Approximate values from a learned model for real and hypothetical materials (not simulated directly)

Fm-3m Pt(100) on P4/mmm TaRu(110), fit 4
functional: ML-r²SCAN+rVV10
remark: this method failed a lab check
W_sep: 5.89 J/m²

Fm-3m NaF(100) on Im-3m W(100), fit 4
functional: ML-r²SCAN+rVV10
remark: this method failed a lab check
W_sep: 0.83 J/m²

SiC₂N₄(110) (Pn3̄m) deposited on NdS₂(100) (P2₁/c)
functional: ML-r²SCAN+rVV10
remark: this method failed a lab check
W_sep: 0.52 J/m²

BeF₂(101̄1) (P3₁21) deposited on CaZrO₃(001) (Pnma)
functional: ML-r²SCAN+rVV10
remark: this method failed a lab check
W_sep: 1.65 J/m²